ML-DFT-HSE06 gives ordered In0.75Ga0.25PbF4 in I2_12_12_1, #24 a predicted energy band gap of 4.26 eV.
ML-r²SCAN+rVV10 gives potassium bismuth oxide glass (Bi/(K+Bi) = 0.35) (remark: a learned potential made the glass) a formation energy E_f of -1.56 eV/atom.